# Surrogate-model predictions for known or invented materials (not first-principles results)

We ran ML-r²SCAN on RhGe on Ge(001) and found that its interfacial energy σ is 0.99 J/m^2. When a-SiO2 with a Mg3Au overlayer is calculated with ML-r²SCAN (remark: a learned potential made the glass), the ideal work of separation with unrelaxed surfaces is 1.21 J/m^2. When Ba2B2O5 in P2_1/c is calculated with ML-r²SCANh (remark: without LO-TO splitting), the top zone-centre optical mode is 1432 cm⁻¹. We ran ML-r²SCAN, quasi-harmonic to first order on ZrIrTaO6 in P4_2nm and found that its direction-averaged linear expansion coefficient αL(300 K) computed with the r2SCAN functional is 2.5 ×10⁻⁶ K⁻¹. We ran ML-r²SCAN on Rb18Ti4O17 in P-1 and found that its r2SCAN-BTE orientationally averaged lattice thermal conductivity at 300 K in the isotopically pure limit is 0.58 W/mK. When a-HfSiO4 with a Be3W overlayer is calculated with ML-r²SCAN (remark: a learned potential made the glass; this method failed a lab check), the effective work function (EWF) is 4.01 eV. When amorphous Si72Lu28 oxide is calculated with an ML model of a learned potential, the density is 3.24 g/cc. We ran ML-r²SCAN on a Ni2In/CdTe(001) Schottky contact and found that its interfacial energy σ is 0.39 J/m^2. When Zn-site In (InZn) in ordered Hg0.25Zn0.75S in Pmn2_1 is calculated with an ML model of the study of a defect (r²SCAN, against HSE06's band edges, with one trapped carrier's self-interaction removed) (remark: further charges may be stable), the defect formation energy for a midgap Fermi level, minimized over the allowed atomic chemical potentials is 0.03 eV. We ran ML-r²SCAN and r²SCAN+rVV10 on Ba3Sb2P in P-62m and found that its low-frequency dielectric constant is 13.1. We ran ML-r²SCAN on the Ba4Cd4Ge19(100) surface in I-43m and found that its surface energy per unit area is 0.76 J/m^2. We ran ML-r²SCAN with HSE06 band edges on IrSn2 on GaN(10-10) (remark: this method failed a lab check) and found that its φBn is 1.29 eV.